ML estimates for known or invented materials:

LiY(SeO4)2 (I-4, #82) / ML-HSE06 / predicted VBM–CBM gap: 5.64 eV
Cs2YBe4Cr3F21 (R3, #146) / ML-HSE06 / predicted VBM–CBM gap: 4.90 eV
GaSmAl2O6 (R32) / ML-HSE06 (remark: 4f levels left out) / predicted VBM–CBM gap: 6.38 eV
AgZn3Ti3TaO12 (R-3, #148) / ML-HSE06 / predicted VBM–CBM gap: 3.80 eV
Ba2AgInSe4 (barium silver indium selenide) (P4/mbm, #127) / ML-HSE06 / predicted VBM–CBM gap: 2.05 eV
CsKAg2SnTe4 (Immm) / ML-HSE06 / predicted VBM–CBM gap: 0.96 eV
BaCu2H6 (barium copper hydride) (P21/m, #11) / ML-HSE06 / predicted VBM–CBM gap: 2.34 eV
Hf3V3Cr5Ni2O26 (P42nm, #102) / ML-HSE06 / predicted VBM–CBM gap: 1.09 eV
Mg2ZnF6 (magnesium zinc fluoride) (Cmmm, #65) / ML-DD-RSH-CAM with spin-orbit coupling / predicted VBM–CBM gap: 11.26 eV
Ag2InSe2Te (P-3m1, #164) / ML-HSE06 / predicted VBM–CBM gap: 0.00 eV
Ba3Ru2O8 (barium ruthenium oxide) (C2/m, #12) / ML-HSE06 / predicted VBM–CBM gap: 2.01 eV
Ga2GeS6 (Cc) / ML-G0W0 with spin-orbit coupling / predicted VBM–CBM gap: 3.35 eV
yttrium metaphosphate (C2221, #20) / ML-DD-r2SCANH with spin-orbit coupling / predicted VBM–CBM gap: 10.15 eV
Li3Sr2ZnAs3 (lithium strontium zinc arsenide) (I-4m2, #119) / ML-DD-RSH-CAM with spin-orbit coupling / predicted VBM–CBM gap: 1.55 eV
NaSiBO4 (P21/c) / ML-HSE06 / predicted VBM–CBM gap: 7.42 eV
Ca3Ru2C16Br4Cl4 (Amm2, #38) / ML-HSE06 / predicted VBM–CBM gap: 0.78 eV